Bi3S4 (space group No. 220)
functional: ML-HSE06
predicted VBM–CBM gap: 0.00 eV

BiCo2O6 (space group No. 136)
functional: ML-HSE06
predicted VBM–CBM gap: 0.00 eV

KScV2O7 (space group No. 5)
functional: ML-HSE06
predicted VBM–CBM gap: 4.62 eV

Ac4Rh2O9 (space group C2/m)
functional: ML-HSE06
predicted VBM–CBM gap: 2.26 eV

CuCr5S8 (space group I-4m2)
functional: ML-HSE06
predicted VBM–CBM gap: 0.00 eV

PtSn5Ga4 (space group No. 139)
functional: ML-HSE06
predicted VBM–CBM gap: 0.00 eV

Y8As3PtSe3S (space group R-3m)
functional: ML-HSE06
predicted VBM–CBM gap: 0.00 eV

ordered HfSe0.5S1.5 (space group No. 44)
functional: ML-HSE06
predicted VBM–CBM gap: 1.41 eV

MgP2 (space group No. 194)
functional: ML-HSE06
predicted VBM–CBM gap: 0.73 eV

STAS (Sr3Al3TaSi2O14)
functional: ML-DD-RSH-CAM with spin-orbit coupling
predicted VBM–CBM gap: 8.39 eV

Yb2Ag3Te7 (space group No. 19)
functional: ML-HSE06
predicted VBM–CBM gap: 0.00 eV

Ge7Hf3O20 (space group No. 1)
functional: ML-HSE06
predicted VBM–CBM gap: 5.46 eV

Sr5Ti2N6 (space group No. 15)
functional: ML-HSE06
predicted VBM–CBM gap: 2.71 eV

FrBiO2 (space group C2/c)
functional: ML-HSE06
predicted VBM–CBM gap: 3.34 eV

TlCaBrCl4 (space group No. 33)
functional: ML-HSEsol
predicted VBM–CBM gap: 2.66 eV

CuSb2Cl8 (space group C2/m)
functional: ML-HSE06
predicted VBM–CBM gap: 1.97 eV

Ba2NBr (space group No. 166)
functional: ML-DD-r2SCANH with spin-orbit coupling
predicted VBM–CBM gap: 2.38 eV

K12BaY13BiS25 (space group P1)
functional: ML-HSE06+D3
predicted VBM–CBM gap: 2.02 eV

Na2CdSiS4 (space group No. 82)
functional: ML-HSE06
predicted VBM–CBM gap: 3.88 eV

K2CrCl5 (space group Pnma)
functional: ML-HSEsol
predicted VBM–CBM gap: 3.88 eV

Ag2MnSiSe3S (space group No. 8)
functional: ML-GW (G₀W₀@r2SCAN)
predicted VBM–CBM gap: 2.05 eV

Ba4GaSbO8 (space group No. 14)
functional: ML-HSE06
predicted VBM–CBM gap: 4.64 eV

Ti5VN6 (space group No. 12)
functional: ML-HSE06
predicted VBM–CBM gap: 0.00 eV

Mg2LaGa3HfSi2O14 (space group No. 5)
functional: ML-HSE06
predicted VBM–CBM gap: 5.53 eV